Within ML-r2SCAN, Hf2Mg2Ge (P4/mbm) is found to have a DOS at EF with SOC of 0.448 per eV per atom.
ZnO2 (zinc peroxide) (I4/mmm) was studied in ML-r2SCAN, where its bulk modulus equals 158 GPa.
Within ML-r2SCAN, CaNiPt3B (Cmmm) is found to have a R at λ = 650 nm of 59.3 %.
Within ML-r2SCAN, CdB2C2 (Pbcn) is found to have a Young's modulus of 223 GPa.